Machine-learning estimates, not calculations

Compound & Method & Remark & Work of separation [J/m²] \\
\hline
I4/mcm Mo5Ge3(110) on R3m GeTe(11-20) & ML-predicted r2SCAN+rVV10 & this method failed a lab check: work of separation & 2.29 \\
IrGe(001) (Pnma)/WN(10-10) (P-6m2) & ML-predicted r2SCAN+rVV10 & - & 1.35 \\